Estimates, from a fitted model

For each compound: ML-estimated workfunction [electron volts]; ML-estimated volume per atom [Å³]; ML-estimated characteristic Debye temperature [K]
La₀.₁₇Sr₀.₈₃B₆, 2.8, 10.55, 814
Ir₂In, 4.8, 16.14, 245
Eu₂In₇Ag₂, 3.8, 25.2, 183
RbMn₂Bi₂O₈, 4.6, 14.32, 297
As₀.₁P₀.₉, 4.6, 19.95, 303
TbY2Sb2Pd, 3.4, 25.0, 244
Sn₁.₉₄Al₀.₀₆Pd, 4.5, 21.2, 206
Pr₀.₈Y₀.₂B₆.₀₉, 3.2, 10.04, 692